# Learned estimates of DFT results for materials that may not exist

We ran ML-r2SCAN with HSE06 band edges on the interface between TiSb2 and Ge(111) (remark: this method failed a lab check) and found that its Ec − EF at the interface is 0.58 eV.